Q: What does ML-r2SCAN+rVV10 with HSE06 band edges give for the point defect H(i) in BaZnSiS4 (Fdd2, No. 43) (growth conditions most conducive to defect formation) (remark: further charges may be stable)?
A: The formation energy with Fermi level in mid gap is 1.73 eV.

Q: What does ML-r2SCAN+rVV10 with HSE06 band edges give for cubic TaC(100) on cubic CsF(110) (remark: this method failed a lab check)?
A: The electron barrier is 1.48 eV.